A fitted model's guesses for real and hypothetical materials (not calculations).

amorphous Hf51Nb21La19Ba9 oxide by ML-DFT (r2SCAN) (remark: a learned potential made the glass) → DC dielectric constant 19.7
amorphous Ta82Ti18 oxide by ML-DFT (r2SCAN) (remark: a learned potential made the glass) → DC dielectric constant 20.6
tin-silicon-selenium glass (20 at.% Sn, 27 at.% Si and 53 at.% Se) by ML-DFT (r2SCAN) (remark: a learned potential made the glass) → DC dielectric constant 13.8
Zr₁₃.₄Ti₉.₇La₇.₄W₃O₆₆.₄ glass by ML-DFT (r2SCAN) (remark: a learned potential made the glass) → DC dielectric constant 23.7
amorphous Pb60Ti40 oxide by ML-DFT (r2SCAN) (remark: a learned potential made the glass) → DC dielectric constant 23.8
silver-germanium-tellurium glass (23 at.% Ag, 62 at.% Ge and 15 at.% Te) by ML-DFT (r2SCAN) (remark: a learned potential made the glass) → DC dielectric constant 28.5
amorphous Si74Y26 oxynitride with 7% N by ML-DFT (r2SCAN) (remark: a learned potential made the glass) → DC dielectric constant 7.48
Si₁₇Ge₉.₃Ti₄Zr₃O₆₆.₇ glass by ML-DFT (r2SCAN) (remark: a learned potential made the glass) → DC dielectric constant 5.88
Hf₁₉.₅Zr₉.₉Al₄.₈O₆₅.₉ glass by ML-DFT (r2SCAN) (remark: a learned potential made the glass) → DC dielectric constant 19.3
amorphous Si79Zn21 oxide by ML-DFT (r2SCAN) (remark: a learned potential made the glass) → DC dielectric constant 4.94
hafnium-antimony-tellurium-selenium glass (52 at.% Hf, 15 at.% Sb, 7 at.% Te and 26 at.% Se) by ML-DFT (r2SCAN) (remark: a learned potential made the glass) → DC dielectric constant 19.3
Al₁₃.₉Ta₁₀.₈Hf₉.₁O₆₆.₂ glass by ML-DFT (r2SCAN) (remark: a learned potential made the glass) → DC dielectric constant 14.3
tungsten-arsenic-selenium glass (7 at.% W, 26 at.% As and 67 at.% Se) by ML-DFT (r2SCAN) (remark: a learned potential made the glass) → DC dielectric constant 10.7
Te₂₅.₃Si₈O₆₆.₇ glass by ML-DFT (r2SCAN) (remark: a learned potential made the glass) → DC dielectric constant 16.4
amorphous In38Co28Sn18W16 oxide by ML-DFT (r2SCAN) (remark: a learned potential made the glass) → DC dielectric constant 15.3
niobium-indium-germanium-selenium glass (14 at.% Nb, 8 at.% In, 58 at.% Ge and 20 at.% Se) by ML-DFT (r2SCAN) (remark: a learned potential made the glass) → DC dielectric constant 24.8
Si₂₇.₈Al₄.₇Ga₄.₃B₂.₄O₃₇.₁N₂₃.₇ glass by ML-DFT (r2SCAN) (remark: a learned potential made the glass) → DC dielectric constant 6.57
Hf₂₃.₆Si₁₀.₆O₆₀.₅N₅.₃ glass by ML-DFT (r2SCAN) (remark: a learned potential made the glass) → DC dielectric constant 13.8
Hf₁₄.₉La₁₂.₄Zr₈.₁O₆₄.₆ glass by ML-DFT (r2SCAN) (remark: a learned potential made the glass) → DC dielectric constant 22.5
Pb₁₄.₁Ti₁₀.₄Si₇.₁Nb₅.₆O₆₂.₉ glass by ML-DFT (r2SCAN) (remark: a learned potential made the glass) → DC dielectric constant 19.7
indium-germanium-selenium glass (9 at.% In, 53 at.% Ge and 38 at.% Se) by ML-DFT (r2SCAN) (remark: a learned potential made the glass) → DC dielectric constant 24.0
Sn₂₁.₁In₆.₄Al₅Ga₃.₂O₆₄.₂ glass by ML-DFT (r2SCAN) (remark: a learned potential made the glass) → DC dielectric constant 14.0
La₂₄.₃Hf₁₀.₆Pb₁.₉Te₁.₁O₆₂ glass by ML-DFT (r2SCAN) (remark: a learned potential made the glass) → DC dielectric constant 24.0
germanium-silicon-selenium glass (27 at.% Ge, 6 at.% Si and 67 at.% Se) by ML-DFT (r2SCAN) (remark: a learned potential made the glass) → DC dielectric constant 7.7